Machine-learning estimates, not calculations

estimated r2SCAN+rVV10 gives C2/m TiO(001) on Pm-3m Ti3AlC(110) a W$_{sep}$ of 3.2 J m⁻². estimated r2SCAN+rVV10 gives the InBr (010)/CaF$_2$ (111) interface a W$_{sep}$ of 0.3 J m⁻². estimated r2SCAN+rVV10 predicts that R-3 CaSnO3(0001) on P63/mmc MoTe2(0001) has a W$_{sep}$ of 0.4 J m⁻². estimated r2SCAN+rVV10 gives the TaNi$_3$ (010)/Ni$_3$Sn$_4$ (001) interface a W$_{sep}$ of 3.3 J m⁻².